compound & method & remark & hole barrier from the first layer into the second [eV] \\
\hline
interface of ZnSeTe (Te fraction 0.6875) with GaAsSb (Sb fraction 0.625) (substrate: GaSb(001)) & ML-HSE06 + spin-orbit coupling & this method failed a lab check & -0.7 \\
interface of germanium with In$_{0.4375}$Al$_{0.5}$Ga$_{0.0625}$As (substrate: In$_{0.375}$Al$_{0.625}$P(001)) & ML-HSE06 + spin-orbit coupling & this method failed a lab check & 0.7 \\
interface of InAlN (In fraction 0.0625) with InGaN (In fraction 0.125) (substrate: Al$_{0.375}$Ga$_{0.625}$N(0001)) & ML-HSE06 + spin-orbit coupling & this method failed a lab check & -0.8 \\
InP/In0.125Al0.875As on In0.25Ga0.75As(110) & ML-HSE06 + spin-orbit coupling & this method failed a lab check & 0.1 \\
interface of gallium nitride with CdZnO (Cd fraction 0.1875) (substrate: ZnO(0001)) & ML-HSE06 + spin-orbit coupling & this method failed a lab check & -0.1 \\
interface of In$_{0.0625}$Al$_{0.75}$Ga$_{0.1875}$As with GaAsP (P fraction 0.4375) (substrate: GaAs(001)) & ML-HSE06 + spin-orbit coupling & this method failed a lab check & -0.3 \\
interface of Si$_{0.8125}$Ge$_{0.0625}$Sn$_{0.125}$ with AlGaAs (Al fraction 0.5) (substrate: GaAs(110)) & ML-HSE06 + spin-orbit coupling & this method failed a lab check & 0.4 \\
interface of InGaAs (In fraction 0.3125) with aluminum arsenide (substrate: ZnTe(001)) & ML-HSE06 + spin-orbit coupling & this method failed a lab check & 0.5 \\
GaAs0.375Sb0.625/GaAs on GaAs(001) & ML-HSE06 + spin-orbit coupling & this method failed a lab check & 0.8 \\
interface of In$_{0.1875}$Al$_{0.125}$Ga$_{0.6875}$As with gallium arsenide (substrate: ZnTe(001)) & ML-HSE06 + spin-orbit coupling & this method failed a lab check & -0.1 \\
In0.25Al0.75As/In0.1875Ga0.8125As on InP(001) & ML-HSE06 + spin-orbit coupling & this method failed a lab check & -0.4 \\
interface of GaAsP (P fraction 0.0625) with SiGe (Ge fraction 0.28125) (substrate: GaAs(110)) & ML-HSE06 + spin-orbit coupling & this method failed a lab check & -0.1 \\
In0.875Ga0.125As/InAs0.4375P0.5625 on In0.625Al0.375As(001) & ML-HSE06 + spin-orbit coupling & this method failed a lab check & 0.3 \\
In0.6875Al0.0625Ga0.25As0.6875P0.3125/Al0.8125Ga0.1875As0.625Sb0.375 on InP(001) & ML-HSE06 + spin-orbit coupling & this method failed a lab check & -0.1 \\
interface of AlGaAs (Al fraction 0.625) with magnesium sulfide (substrate: GaSb(001)) & ML-HSE06 + spin-orbit coupling & this method failed a lab check & 2.1 \\
interface of InGaAs (In fraction 0.3125) with HgZnS (Hg fraction 0.125) (substrate: GaAs(001)) & ML-HSE06 + spin-orbit coupling & this method failed a lab check & 1.3 \\
Si0.53125Ge0.46875/AlAs0.625Sb0.375 on Ge(110) & ML-HSE06 + spin-orbit coupling & this method failed a lab check & 0.1 \\
In0.3125Ga0.6875As/In0.4375Al0.5625As0.875Sb0.125 on GaSb(001) & ML-HSE06 + spin-orbit coupling & this method failed a lab check & 0.3 \\
AlAs0.1875Sb0.8125/In0.6875Al0.3125As0.875Sb0.125 on GaSb(110) & ML-HSE06 + spin-orbit coupling & this method failed a lab check & 0.1 \\
interface of AlGaSb (Al fraction 0.1875) with Zn$_{0.5}$Cd$_{0.5}$Se$_{0.375}$Te$_{0.625}$ (substrate: Al$_{0.1875}$Ga$_{0.8125}$Sb(001)) & ML-HSE06 + spin-orbit coupling & this method failed a lab check & 0.8 \\
interface of In$_{0.3125}$Al$_{0.6875}$As$_{0.3125}$Sb$_{0.6875}$ with AlGaSb (Al fraction 0.9375) (substrate: InP(001)) & ML-HSE06 + spin-orbit coupling & this method failed a lab check & 0.0 \\
interface of Si$_{0.125}$Ge$_{0.8125}$Sn$_{0.0625}$ with aluminum arsenide (substrate: Si$_{0.125}$Ge$_{0.875}$(001)) & ML-HSE06 + spin-orbit coupling & this method failed a lab check & 1.2 \\
interface of germanium with InGaP (In fraction 0.375) (substrate: Si$_{0.90625}$Ge$_{0.09375}$(001)) & ML-HSE06 + spin-orbit coupling & this method failed a lab check & 1.0 \\
interface of aluminum arsenide with HgMgSe (Hg fraction 0.375) (substrate: GaAs(001)) & ML-HSE06 + spin-orbit coupling & this method failed a lab check & 0.4 \\
interface of GaAsSb (Sb fraction 0.875) with In$_{0.0625}$Ga$_{0.9375}$As$_{0.125}$Sb$_{0.875}$ (substrate: InP(001)) & ML-HSE06 + spin-orbit coupling & this method failed a lab check & 0.0 \\
interface of AlGaN (Al fraction 0.8125) with InAlN (In fraction 0.3125) (substrate: GaN(0001)) & ML-HSE06 + spin-orbit coupling & this method failed a lab check & -0.5 \\
In0.5Ga0.5As0.3125P0.6875/In0.5625Al0.3125Ga0.125P on Ge(110) & ML-HSE06 + spin-orbit coupling & this method failed a lab check & 0.4 \\
interface of SiGe (Ge fraction 0.59375) with SiGe (Ge fraction 0.875) (substrate: Si(001)) & ML-HSE06 + spin-orbit coupling & this method failed a lab check & -0.3 \\
interface of SiGe (Ge fraction 0.71875) with CdMgS (Cd fraction 0.0625) (substrate: Si$_{0.5}$Ge$_{0.5}$(001)) & ML-HSE06 + spin-orbit coupling & this method failed a lab check & 2.5 \\
AlSb/In0.1875Al0.8125As0.8125Sb0.1875 on InP(001) & ML-HSE06 + spin-orbit coupling & this method failed a lab check & 0.6 \\
interface of SiGe (Ge fraction 0.09375) with Al$_{0.3125}$Ga$_{0.6875}$As$_{0.875}$P$_{0.125}$ (substrate: Si$_{0.375}$Ge$_{0.625}$(001)) & ML-HSE06 + spin-orbit coupling & this method failed a lab check & 0.1 \\
interface of In$_{0.125}$Ga$_{0.875}$As$_{0.3125}$P$_{0.6875}$ with AlGaAs (Al fraction 0.4375) (substrate: AlP$_{0.6875}$Sb$_{0.3125}$(001)) & ML-HSE06 + spin-orbit coupling & this method failed a lab check & 0.0 \\